Surrogate-model predictions

- In(001) (I4/mmm) deposited on Nb3Sn(100) (Pm-3n): ML-r2SCAN+rVV10 separation work 2.57 J/m2
- Hf2Si(001) (I4/mcm) deposited on Na4OI2(001) (I4/mmm): ML-r2SCAN+rVV10 (remark: this method failed a lab check: work of separation) separation work 0.55 J/m2
- Nb2O5(100) (C2/c) deposited on 4H SiC(11-20): ML-r2SCAN+rVV10 separation work 2.48 J/m2
- SrHBr(001) (P4/nmm) deposited on NdOCl(001) (P4/nmm): ML-r2SCAN+rVV10 separation work 0.56 J/m2
- P6/mmm ZrB2(0001) on P21/c Pt5Se4(001): ML-r2SCAN+rVV10 separation work 3.57 J/m2
- TaON(111) (P21/c) deposited on InTaO4(11-1) (P2/c): ML-r2SCAN+rVV10 separation work 2.44 J/m2
- Sb2Se3(100) (Pnma) deposited on CaMg2Sb2(0001) (P-3m1): ML-r2SCAN+rVV10 separation work 0.39 J/m2
- SbI3(0001) (R-3) deposited on AgCu2PS4(010) (Pmn21): ML-r2SCAN+rVV10 separation work 0.28 J/m2
- Al(001)/tetragonal zirconia-structured HfO2(101) stack: ML-r2SCAN+rVV10 (remark: this method failed a lab check: a work of adhesion's change between two substrates) ideal work of separation (W_sep) 0.84 J/m2
- AuSn(10-11) (P63/mmc) deposited on TaC(100) (Fm-3m): ML-r2SCAN+rVV10 separation work 1.62 J/m2
- OsAs2(101) (Pnnm) deposited on AcOCl(001) (P4/nmm): ML-r2SCAN+rVV10 separation work 0.79 J/m2
- P63/mmc NiAs(10-10) on Pm-3m HfRu(110): ML-r2SCAN+rVV10 separation work 2.93 J/m2